Machine-learning estimates, not calculations

ML-estimated r2SCAN+rVV10 predicts that δ-NbN(100)/Cr3Si(100) has an interfacial work of separation of 4.05 J m⁻².
ML-estimated r2SCAN+rVV10 gives SrNb4O6(001)/Ag2F(10-10) an interfacial work of separation of 2.28 J m⁻².
ML-estimated r2SCAN+rVV10 gives P63/mmc Ti2AlN(0001) on P-3m1 Pr2O3(01-11) (remark: this method failed a lab check: work of separation) an interfacial work of separation of 2.02 J m⁻².
ML-estimated r2SCAN+rVV10 gives Pm-3m Na3OCl(110) on C2/c BiVO4(11-1) an interfacial work of separation of 1.21 J m⁻².
ML-estimated r2SCAN+rVV10 gives SnO2(100)/BP(110) an interfacial work of separation of 3.92 J m⁻².
ML-estimated r2SCAN+rVV10 predicts that V3Ge(110)/SrHg(100) has an interfacial work of separation of 2.62 J m⁻².
ML-estimated r2SCAN+rVV10 gives Mo3Si(110)/InSe(0001) [P63/mmc] (remark: this method failed a lab check: work of separation) an interfacial work of separation of 1.81 J m⁻².
ML-estimated r2SCAN+rVV10 predicts that LaMg2(111)/CoSn2(110) has an interfacial work of separation of 2.35 J m⁻².